# Values estimated by a neural network for possibly hypothetical materials

At the ML-r2SCAN with HSE06's shift level, a-InSiTe (atomic ratio In:Si:Te = 24:64:12) (remark: a learned potential made the glass; this method failed a lab check) shows an estimated Eg (Tauc) of 0.75 eV.

According to ML-DFT-PBEsol, a (001)-oriented surface of IrGe (Pnma) has a surface energy of 1.72 J/m².

According to ML-r2SCAN with HSE06 band edges, the point defect Sr_Ba in BaMgO2 (Cmcm) (at the chemical potential limit most favorable to the defect) (remark: further charges may be stable) has a midgap formation energy of 0.21 eV.

According to ML-DFT (r2SCAN), the NiSi/InAlAs2 (001) contact has a specific interface energy γi of 1.32 J/m².

According to ML-DFT (r2SCAN), LaLuMoO6 (P312) has an ε(0) of 40.8.

At the ML-r2SCAN+rVV10 with HSE06 band edges level, the point defect Sb_Ge in PdGeS3 (C2/m) (remark: further charges may be stable) shows a (0/+) charge transition level above the VBM of 1.39 eV.

According to ML-r2SCAN+rVV10, B-terminated ScB2 (0001) with a RuAl (110) overlayer (remark: this method failed a lab check) has an interface separation energy of 5.26 J/m².

According to ML-hybrid DFT (HSE06), Al35BN36 (P3m1) has an estimated Eg of 5.43 eV.

According to ML-r2SCAN+rVV10, the Ba2ZrO4 (110) [I4/mmm]/AlGaAs2 (001) [P-4m2] [zincblende (100)] interface (remark: this method failed a lab check) has a work of separation per unit area of 1.08 J/m².

At the ML-r2SCAN+rVV10 level, K2MgH4 (Pbam) shows an elastic shear modulus of 17.4 GPa.

According to ML-r2SCAN+rVV10 with HSE06 band edges, the point defect Te_Cd in Cd3TeSe2 (Fdd2) (remark: further charges may be stable) has a (-/0) charge transition level above the VBM of 1.41 eV.

According to ML-HSE06+SOC, the GeSn (Sn content 3.125%)/In0.3125Al0.6875As0.5625Sb0.4375 heterojunction, strained to Ge (110) (remark: this method failed a lab check) has a valence band offset ΔEv (positive if lower in In0.3125Al0.6875As0.5625Sb0.4375) of 0.24 eV.

According to ML-r2SCAN+rVV10, LiF (001) with a Zr (0001) overlayer (remark: this method failed a lab check) has an interface separation energy of 0.45 J/m².

According to ML-DD-r2SCANH with spin-orbit coupling, NaAgCdSe2 (P2/m) has an estimated Eg of 1.62 eV.

According to ML-DFT (r2SCAN), Te in Cu at 750 K has a free energy of grain boundary segregation of -0.92 eV.

At the ML-hybrid DFT (HSE06) level, Cs2CdSn4O14·2H2O (P-1) shows an optical permittivity ε_opt of 2.78.